Estimates for ideal, clean interfaces

lanthanum indate (010)/cobalt(0001) interface; ML-estimated r²SCAN+rVV10 (remark: this method failed a lab check: a work of adhesion's change between two substrates); interfacial work of separation: 2.1 J/m^2
PtCoO2(0001) (R-3m) with a ScPt3(111) (Pm-3m) overlayer; ML-estimated r²SCAN+rVV10; interfacial work of separation: 5.44 J/m^2
Ba3SnO(111) (Pm-3m) with a LaNi2(111) (Fd-3m) overlayer; ML-estimated r²SCAN+rVV10; interfacial work of separation: 1.36 J/m^2
AgLaOS(001) (P4/nmm) with a lead sulfide (100) (Fm-3m) overlayer; ML-estimated r²SCAN+rVV10; interfacial work of separation: 1.13 J/m^2
R-3m PtCoO2(0001) on P-421c Pd4S(001); ML-estimated r²SCAN+rVV10; interfacial work of separation: 4.36 J/m^2
SmSF(001) (P4/nmm) with a niobium-germanium(100) (Pm-3n) overlayer; ML-estimated r²SCAN+rVV10 (remark: this method failed a lab check: work of separation); interfacial work of separation: 2.02 J/m^2
magnesium oxide (100) (Fm-3m) with a rhodium(III) sulfide (100) (Pbcn) overlayer; ML-estimated r²SCAN+rVV10; interfacial work of separation: 0.58 J/m^2
C-terminated Ti3AlC(001)/lead(111) interface; ML-estimated r²SCAN+rVV10 (remark: this method has passed no lab check, and failed one on pairs that react); interfacial work of separation: 1.65 J/m^2
Fd-3m Ge(100) on Cmcm NaAlF4(010); ML-estimated r²SCAN+rVV10; interfacial work of separation: 0.2 J/m^2
terbium nitride (100) (Fm-3m) with a SrZn2P2(0001) (P-3m1) overlayer; ML-estimated r²SCAN+rVV10; interfacial work of separation: 1.14 J/m^2
magnesium indium sulfide (100) (Fd-3m) with a silver(III) oxide (010) (Fdd2) overlayer; ML-estimated r²SCAN+rVV10; interfacial work of separation: 2.18 J/m^2
barium fluoride (110)/beryllium(0001) interface; ML-estimated r²SCAN+rVV10 (remark: this method failed a lab check: a work of adhesion's change between two substrates); interfacial work of separation: 0.28 J/m^2
Li2CeP2(0001) (P-3m1) with a ruthenium aluminide (111) (Pm-3m) overlayer; ML-estimated r²SCAN+rVV10 (remark: this method failed a lab check: work of separation); interfacial work of separation: 3.63 J/m^2
barium fluoride (111) (Fm-3m) with a zinc metagermanate (0001) (R-3) overlayer; ML-estimated r²SCAN+rVV10; interfacial work of separation: 0.64 J/m^2
R-3m PdCoO2(01-12) on Fm-3m Ir2P(111); ML-estimated r²SCAN+rVV10; interfacial work of separation: 2.15 J/m^2
lead sulfide (100) (Fm-3m) with a Pt2B(10-10) (P6_3/mmc) overlayer; ML-estimated r²SCAN+rVV10 (remark: this method failed a lab check: work of separation); interfacial work of separation: 1.19 J/m^2
LaNi2(100) (Fd-3m) with a VIr3(110) (Pm-3m) overlayer; ML-estimated r²SCAN+rVV10; interfacial work of separation: 4.09 J/m^2
I41/amd Sn(110) on Fm-3m Pt(100); ML-estimated r²SCAN+rVV10; interfacial work of separation: 3.77 J/m^2
indium arsenide (110) (F-43m) with an iron(II,III) oxide (110) (Fd-3m) overlayer; ML-estimated r²SCAN+rVV10 (remark: this method failed a lab check: work of separation); interfacial work of separation: 1.03 J/m^2
V3B2(201) (P4/mbm) with a Hf3Al3C5(0001) (P6_3/mmc) overlayer; ML-estimated r²SCAN+rVV10; interfacial work of separation: 3.37 J/m^2
Pm-3m RuAl(100) on Pm-3n Nb3Au(100); ML-estimated r²SCAN+rVV10; interfacial work of separation: 5.52 J/m^2
Fm-3m Cu(100) on Pm-3m PrHg(100); ML-estimated r²SCAN+rVV10; interfacial work of separation: 2.57 J/m^2
calcium magnesium nitride (0001) (P-3m1) with a zinc telluride (100) (F-43m) overlayer; ML-estimated r²SCAN+rVV10; interfacial work of separation: 0.92 J/m^2
C49-type titanium disilicide (001)/antimony(0001) interface; ML-estimated r²SCAN+rVV10 (remark: this method has passed no lab check, and failed one on pairs that react); interfacial work of separation: 0.85 J/m^2
Pm-3m YbHg(100) on Ia-3 Lu2O3(100); ML-estimated r²SCAN+rVV10 (remark: this method failed a lab check: work of separation); interfacial work of separation: 1.58 J/m^2
thorium diselenide (101) (Pnma) with a tin(101) (I4_1/amd) overlayer; ML-estimated r²SCAN+rVV10 (remark: this method failed a lab check: work of separation); interfacial work of separation: 0.41 J/m^2
zinc selenide (110) (F-43m) with an yttrium disilicide (103) (I4_1/amd) overlayer; ML-estimated r²SCAN+rVV10 (remark: this method failed a lab check: work of separation); interfacial work of separation: 0.56 J/m^2
Au(111) on LaScO3(010) (orthorhombic perovskite structure); ML-estimated r²SCAN+rVV10 (remark: this method failed a lab check: a work of adhesion's change between two substrates); interfacial work of separation: 1.14 J/m^2
TaIr3(100) (Pm-3m) with a VRh3(100) (Pm-3m) overlayer; ML-estimated r²SCAN+rVV10; interfacial work of separation: 7.12 J/m^2
palladium silicide (0001)/lead(001) interface; ML-estimated r²SCAN+rVV10 (remark: this method has passed no lab check, and failed one on pairs that react); interfacial work of separation: 1.84 J/m^2
gallium(001) (Cmce) with a niobium-tin(111) (Pm-3n) overlayer; ML-estimated r²SCAN+rVV10; interfacial work of separation: 3.6 J/m^2
digallium pentatelluride (121) (I4/m) with a nickel subsulfide (01-12) (R32) overlayer; ML-estimated r²SCAN+rVV10 (remark: this method failed a lab check: work of separation); interfacial work of separation: 1.27 J/m^2